Machine-learning estimates, not calculations

1. Rh(100) (Fm-3m) on an IrO2(100) (P42/mnm) substrate: surrogate r2SCAN+rVV10 work of interfacial separation 3.35 J m⁻²
2. NdPt2(110) (Fd-3m) on a ZrMo2(110) (Fd-3m) substrate: surrogate r2SCAN+rVV10 work of interfacial separation 4.66 J m⁻²
3. HgIn(10-14) (R-3m) on a TiSi2(010) (Cmcm) substrate: surrogate r2SCAN+rVV10 work of interfacial separation 1.97 J m⁻²
4. CaSO4(100) (Cmcm) on a LuPO4(100) (I41/amd) substrate: surrogate r2SCAN+rVV10 work of interfacial separation 1.28 J m⁻²
5. PrMg(100) (Pm-3m) on a Ni3S2(10-11) (R32) substrate: surrogate r2SCAN+rVV10 work of interfacial separation 2.97 J m⁻²
6. RbAgO(110) (I4/mmm) on a SnF4(001) (I4/mmm) substrate: surrogate r2SCAN+rVV10 work of interfacial separation 0.46 J m⁻²
7. Pbam Ca2SnO4(010) on P42/mnm SnO2(100): surrogate r2SCAN+rVV10 work of interfacial separation 1.08 J m⁻²
8. MoSi2(001) (I4/mmm) on a TiH2(101) (I4/mmm) substrate: surrogate r2SCAN+rVV10 work of interfacial separation 2.39 J m⁻²
9. Ni3B(001) (Pnma) on a WC(10-11) (P-6m2) substrate: surrogate r2SCAN+rVV10 work of interfacial separation 4.74 J m⁻²
10. TaMoN(001) (P4/nmm) on a PdP2O6(010) (Pmna) substrate: surrogate r2SCAN+rVV10 (remark: this method failed a lab check: work of separation) work of interfacial separation 1.58 J m⁻²
11. Im-3m Nb(100) on Pbcn V2C(010): surrogate r2SCAN+rVV10 work of interfacial separation 4.57 J m⁻²
12. Re(0001) on SrF2(111) (fluorite structure): surrogate r2SCAN+rVV10 (remark: this method failed a lab check: a work of adhesion's change between two substrates) work of separation (WoS) 0.47 J m⁻²
13. Fm-3m LaSb(100) on I-42m V3S(100): surrogate r2SCAN+rVV10 work of interfacial separation 2.21 J m⁻²
14. HfS2(0001) (P-3m1) on a CaSnO3(0001) (R-3) substrate: surrogate r2SCAN+rVV10 work of interfacial separation 0.4 J m⁻²
15. Pm-3m ScF3(100) on Fm-3m KF(100): surrogate r2SCAN+rVV10 work of interfacial separation 0.54 J m⁻²
16. Ir(111)/CuAl2-type Ta2Si(101) stack: surrogate r2SCAN+rVV10 (remark: this method has passed no lab check, and failed one on pairs that react) work of separation (WoS) 5.07 J m⁻²